Approximate values from a learned model for real and hypothetical materials (not simulated directly):

We ran ML-r2SCAN+rVV10 on C9H21Pb (Pc, #7) and found that its heat of formation is -0.10 eV atom⁻¹.